# ML estimates for possibly hypothetical materials (not calculations)

CsBaRhH6 [F-43m, cubic] was studied in ML-r2SCAN, where its κL (avg., isotopically pure, 300 K, r2SCAN-BTE) equals 4 W m⁻¹ K⁻¹. Within ML-r²SCAN+rVV10, KTlIn2Se4 [I422] is found to have a κL (avg., isotopically pure, 300 K, r2SCAN-BTE) of 0.8 W m⁻¹ K⁻¹. Within ML-r²SCAN+rVV10, Mg5Ge2TeS6 [P-1] (at 300 K) is found to have a lattice thermal conductivity κ_pure of isotopically pure material of 2.5 W m⁻¹ K⁻¹. Within ML-r2SCAN, half-Heusler HfCoAs (temperature: 300) is found to have a κL (avg., isotopically pure, 300 K, r2SCAN-BTE) of 22 W m⁻¹ K⁻¹.